Machine-learning estimates, not calculations

a Cu₂ZnSiTe₄(001) (I4̄2m)/LiBr(100) (Fm3̄m) junction was studied in ML-estimated r2SCAN+rVV10, where its work of separation equals 0.25 J/m². Within ML-estimated r2SCAN+rVV10, P63/mmc Zr(10-11) on F-43m BAs(111)A (remark: this method failed a lab check: work of separation) is found to have a work of separation of 4.44 J/m².